# Output of a DFT surrogate (not simulated directly)

We ran ML-r2SCAN+rVV10 with HSE06 band edges on a vacant Ga site (VGa) in MnGa2S4 in #111 (in the growth limit that most favours this defect) (remark: further charges may be stable) and found that its defect formation energy at mid-gap is 1.92 eV.
When Ga3Si3B6H12N5O18 in P1 is calculated with ML-DFT-r2SCAN, the predicted band-gap energy is 5.16 eV.
We ran ML-DFT-r2SCAN on Nb2Au2C in #164 and found that its bulk elastic modulus is 183 GPa.
When InAs/In0.875Al0.125As0.25P0.75 on GaSb(001) is calculated with ML-HSE06 + SOC (remark: this method failed a lab check), the valence-band edge of InAs above that of In0.875Al0.125As0.25P0.75 is 0.17 eV.
We ran ML-DFT-r2SCAN on SrAu2Zn9 in #141 and found that its plasma frequency ω_p is 3.87 eV.
We ran ML-r2SCAN+U on Gd2Cr2O9 in #14 and found that its bulk elastic modulus is 70 GPa.
When Sb(0001) on Y2SiO5(−111) (X2 oxyorthosilicate structure) is calculated with ML-r2SCAN+rVV10 with HSE06 band edges, the E_c − E_F at the interface is 3.48 eV.
When MoCr3Pd4 in #139 is calculated with ML-DFT-r2SCAN, the G-modulus is 80 GPa.
We ran ML-DFT-HSE06 on C7H7BrN2S in #2 and found that its high-frequency dielectric constant ε_∞ is 3.15.
We ran ML-DFT-r2SCAN on Ca3ScTa3N8 in #166 and found that its effective hole mass is 0.52 m_0.
We ran ML-DFT-HSE06 on a vacant H site (VH) in N8H8O2 in #14 (remark: further charges may be stable) and found that its acceptor ionization energy (0/−) is 2.41 eV.
We ran ML-DFT-r2SCAN on amorphous SiO2/HfO2 with a mixed-oxide dipole layer (75% Al, 25% Ta) (remark: a learned potential made the glass; this method failed a lab check; the HfO2 is largely crystalline) and found that its threshold voltage shift ΔV_th is 0.147 V.
We ran ML-DFT-r2SCAN on V15Ga6Mo2C11 in #187 and found that its E_form is -0.54 eV per atom.
We ran ML-r2SCAN+rVV10 on ThSe2 in #164 and found that its conduction-band effective mass is 1.13 m_0.
We ran ML-r2SCAN+rVV10 on a NiAl(110)/MoO3(100) stack (remark: this method failed a lab check) and found that its interfacial cleavage energy is 1.24 J m⁻².
When the Pca21 ZrO2(100)/P63/mmc BN(0001) heterointerface, coincidence cell 2 is calculated with ML-r2SCAN+rVV10 with HSE06 band edges, the valence-band edge of ZrO2 above that of BN is -1.66 eV.
We ran ML-DFT-HSE06 on a Ta self-interstitial (Ta_{i}) in CdTa2O6 in #136 (remark: further charges may be stable) and found that its donor level (+/0) above E_v is 3.79 eV.
We ran ML-DFT-r2SCAN on crystalline Ir3RuC4 on amorphous Al2O3 (remark: a learned potential made the glass) and found that its unrelaxed work of separation is 1.45 J m⁻².
When amorphous Y49Si39La12 oxide is calculated with ML-DFT-r2SCAN (remark: a learned potential made the glass), the predicted electronic gap counting tail states is 4.50 eV.
We ran ML-r2SCAN+rVV10 with HSE06 band edges on the Tl(0001)/single-layer h-BN contact (remark: this method failed a lab check) and found that its E_c − E_F at the interface is 2.17 eV.
We ran ML-DFT-r2SCAN on the LaTi2N3 (118) surface in #139 and found that its surface energy per unit area is 1.33 J m⁻².
When a Rh(111)/corundum-type In2O3(11−20) stack is calculated with ML-r2SCAN+rVV10 (remark: this method failed a lab check), the interfacial cleavage energy is 1.91 J m⁻².
When the CaZnSeS (01-12) surface in #156 is calculated with ML-r2SCAN+rVV10, the surface energy per unit area is 0.53 J m⁻².
We ran ML-DFT-r2SCAN on a VPt2/4H-SiC(0001) stack and found that its interfacial energy is 1.09 J m⁻².